A fitted model's guesses (not calculations)

Compound & Space group & Functional & Real part ε_1 of the complex permittivity for 633 nm light \\
\hline
CaY5Se6 & C2/m & ML-r2SCAN & -3.7 \\